Estimates, from a fitted model

For each compound: ML-estimated bulk modulus [GPa]; ML-estimated thermal conductivity [W/(m K)]
Al14 Ba12 O33 93, 2.6
B6O12Rb2Sn 43.5, 2.6
Ce<sub>2</sub>Mn<sub>2.22</sub>Te<sub>0.78</sub> 53, 1.7
Ba4 Bi3 Cl3 Mn1 O9 51, 1.1
Ba3 F16 Fe3 Li1 49.3, 1.9
O9 Sm2 Ti3 174, 2.0
YOs<sub>0.15</sub>Ru<sub>0.85</sub>Ga<sub>3</sub> 115, 12
Ca1 F1 I1 24.4, 2.3
P2 Te3 27.5, 1.6
Ni1 O3 Zr1 185, 6.0
Gd3Si4Au3 106, 13
N1 Ni1 Zn3 120, 18
Mn0.15Ti0.85N0.98 271, 18
Fe1 Li1 O8 Se2 49.9, 3.2
As1 Sb1 Se2 Te1 40.5, 0.70
CeSc<sub>0.25</sub>Rh<sub>0.75</sub>O<sub>3</sub> 167, 3.0
SrLaSi4N7 168, 4.6
Hf3S 140, 4.7
ZrBr<sub>3.069</sub>Cl<sub>0.031</sub> 15.8, 1.6
As<sub>4</sub>Ca<sub>0.05</sub>Pb<sub>8.95</sub>S<sub>15</sub> 29.1, 0.63
La2Mo5O18 52, 1.8
Br1 F4 Tl1 (P4/n) 20.7, 0.8
P3 Zr4 143, 11
Ta<sub>0.8</sub>Nb<sub>0.2</sub> 191, 49
Ca1 Fe2 O7 Pr2 157, 3.8
Gd1 Pt6 Sn1 Zn2 175, 15
Zr<sub>0.4</sub>Al<sub>1.25</sub>F<sub>2.75</sub> 37.4, 2.2
Mn8 Nb3 (Pnma) 150, 6.0
F1 O2 V1 31.5, 3.1
C1 Ge1 Zr3 148, 17
O7 Ru1 Y3 145, 2.3
CsCa0.19Sr0.81F3 41.5, 1.2